crystal, symmetry, case, theory, remark, ionisation energy [eV]
CaGaO(AlO3), Ccc2, "(010) facet, from the bulk band edges", ML-DFT (r2SCAN), -, 6.55
(101) Cu2CdSiTe4 surface, I-42m, from the bulk band edges, ML-hybrid DFT (HSE06), -, 5.18
(210) Al2SiO4F2 surface, Pnma, from the bulk band edges, ML-DFT (r2SCAN), -, 9.41
(01-12) RbNdO2 surface, R-3m, from the bulk band edges, ML-hybrid DFT (HSE06), 4f levels left out, 4.39
LiAgTe, Fddd, "(010) surface, from the bulk band edges", ML-DFT (r2SCAN), -, 5.01
(100) CsBiTa2O7 surface, Pmc21, from the bulk band edges, ML-hybrid DFT (HSE06), -, 5.05
(101) Sm3Be2Ge8N15 surface, I-42d, from the bulk band edges, ML-hybrid DFT (HSE06), 4f levels left out, 5.94
PbSnGeBr6, P42nm, "(110) surface, from the bulk band edges", ML-hybrid DFT (HSE06), -, 6.06